Predictions of a model fitted to DFT for known or invented materials (not first-principles results).

| crystal | space group | system | theory | result |
|---|---|---|---|---|
| BaIrRuSb₂ | I-4m2, No. 119 | - | ML-r²SCAN | Pugh's ratio B/G 2.13 |
| AuRh5Co2 | I4/mmm | - | ML-r²SCAN | d ln μ/d ln V of the magnetic moment μ 0.63 |
| AlBO₅Ti | P1, No. 1 | - | ML-r2SCAN+U | Debye temperature T_D 855 K |
| BiOScSe₂ | P4/nmm, No. 129 | - | ML-r2SCAN shifted to the HSE06 gap + spin-orbit coupling | refractive index for 589 nm light polarised normal to the c axis 3.14 |
| film of Ta₃Al₂C(100) (P4₁32) on BaWO₄(001) (I4₁/a) | - | - | ML-r2SCAN+rVV10 | shortest distance across the interface 1.90 Å |
| Cr₃InMn₂Te₈ | R-3m, No. 166 | 300 K | ML-r²SCAN | 50% quantile of the κ_L-weighted phonon frequency distribution 30.3 1/cm |
| Ca₃Ge₂ | P4₃2₁2, No. 96 | - | ML-r²SCAN | ρλ product along the least favorable axis 107 ×10⁻¹⁶ Ω m² |
| CoPdAs | P-62m | - | ML-r²SCAN | imaginary part of the interband dielectric function at 0.5 eV 37.9 |